crystal; symmetry; case; method; defect formation enthalpy ΔHf [eV]
Sr3La2Mn4FeO15; R3m; neutral O vacancy, O-rich; ML-r²SCAN; 2.66
Zn4OSe2S; I-42m; neutral Zn vacancy, Zn-rich; ML-r2SCAN+rVV10; 3.53
CoSc2IrO8; Cmmm; neutral O vacancy, O-rich; ML-r²SCAN; 1.12
ordered Na0.5Li0.5LaHf2S6; C2/m; neutral sulfur vacancy (V_S), S-rich conditions; ML-r²SCAN; 4.08
Ba3CaO9Os2; C2/c; neutral barium vacancy (V_Ba), Ba-rich conditions; ML-r²SCAN; 6.73
Al3Ga2Zn3; Cmcm; neutral zinc vacancy (V_Zn), Zn-rich conditions; ML-r²SCAN; 0.09
OSSb; P213; neutral sulfur vacancy (V_S), S-rich conditions; ML-r²SCAN; 0.22
MgCd11Zn4S16; I-42m; neutral Mg vacancy, Mg-rich; ML-r²SCAN; 5.94